Surrogate-model predictions

When ScRh3 (111) (Pm-3m) on top of Ag (100) (Fm-3m) is calculated with ML-r²SCAN+rVV10, the work of separation is 2.78 J m-2.
We ran ML-r²SCAN+rVV10 on GdNbO4 (22-1) (C2/c) on top of RbTmO2 (10-14) (R-3m) and found that its work of separation is 1.24 J m-2.
We ran ML-r²SCAN+rVV10 on NdZn (110) (Pm-3m) on top of HfS3 (001) (P21/m) (remark: this method failed a lab check: work of separation) and found that its work of separation is 2.02 J m-2.
We ran ML-r²SCAN+rVV10 on TaS2 (0001) (P63/mmc) on top of Cu (100) (Fm-3m) and found that its work of separation is 1.77 J m-2.
When AgYTe2 (101) (P-421m) on top of KTbS2 (0001) (R-3m) is calculated with ML-r²SCAN+rVV10, the work of separation is 0.38 J m-2.
We ran ML-r²SCAN+rVV10 on CuSbS2 (001) (Pnma) on top of Ba3In2O6 (001) (I4/mmm) and found that its work of separation is 0.54 J m-2.
When Pbam Ti9Se2(010) on P6/mmm YSi2(11-20) is calculated with ML-r²SCAN+rVV10, the work of separation is 1.92 J m-2.
We ran ML-r²SCAN+rVV10 on Hf (0001) (P63/mmc) on top of HfW2 (110) (Fd-3m) and found that its work of separation is 4.71 J m-2.